According to ML-r²SCAN+rVV10 shifted to the HSE06 gap, PbF2 (plumbous fluoride) in P6_3mc has a constringence of 35.
According to ML-r²SCAN+rVV10 shifted to the HSE06 gap, C4H8F2GeO2 in P2_12_12_1 has a constringence of 58.